Estimates from a network trained on simulations for materials that may not exist (not first-principles results).

La₄GeN₃ (space group P2₁/m) by ML-r²SCAN => bulk modulus B_0 86 GPa
ceria(110) with a cobalt aluminide (110) overlayer by ML-r²SCAN+rVV10 (remark: this method failed a lab check) => interfacial work of separation 1.73 J/m^2
ScIr₂/indium phosphide (001) Schottky junction by ML-r²SCAN with HSE06 band edges (remark: this method failed a lab check) => electron barrier height 0.19 eV
SiO₂-B₂O₃-Al₂O₃-La₂O₃ glass (14.9 mol% B₂O₃, 9.7 mol% Al₂O₃ and 5.2 mol% La₂O₃, balance SiO₂) by ML-r²SCAN+rVV10 (remark: a learned potential made the glass) => elastic modulus (E) 58 GPa
boron arsenide (110) (F4̄3m)/germanium telluride (111) (Fm3̄m) heterointerface by ML-r²SCAN+rVV10 with HSE06 band edges => hole barrier from the film into the substrate -0.51 eV
Si₀.₆₄B₀.₂Ti₀.₁₆OxNy glass (N/(N+O) = 0.11) by ML-r²SCAN with HSE06's shift (remark: a learned potential made the glass; this method failed a lab check) => predicted E_g (Tauc) 4.30 eV
Mg₂SnBr₆ (space group R3̄m) by ML-r²SCAN+rVV10 => shear modulus 9.9 GPa
Ca₂PtO₄ (space group Fddd), neutral Vac_Ca center, Ca-rich conditions by ML-r²SCAN+U => E_f 7.82 eV
Sr₃ZnPtS₆ (space group R3̄c), Cl_S center by ML-HSE (remark: further charges may be stable) => trap level E_t − E_v (0/-1) 1.92 eV
Cr2(PO4)I (space group P21/c), neutral O vacancy, O-rich by ML-r²SCAN+U => E_f 4.61 eV
Mg₈Pt₂Cu (space group Immm) by ML-r²SCAN => predicted bandgap 0.00 eV
RhSi on Cd2SeTe(110) by ML-r²SCAN => specific interface energy γ_i 1.28 J/m^2
Cs₇HfPa₂Cu₃Se₂₀ (space group P1̄) by ML-r²SCAN+rVV10 => κ_L (avg., isotopically pure, 300 K, r2SCAN-BTE) 0.46 W/(m·K)
Be₃TaBO₇(202̄5) surface (space group R3m), from the bulk band edges by ML-r²SCAN => ionization potential (IP) 7.67 eV
Ga2AlO4 (space group R3m), O vacancy by ML-r²SCAN with HSE06 band edges (remark: further charges may be stable) => trap level E_t − E_v (+1/0) 1.31 eV
B₀.₅₄Si₀.₄₆OxNy glass (N/(N+O) = 0.5) by ML-r²SCAN (remark: a learned potential made the glass) => DC dielectric constant 4.95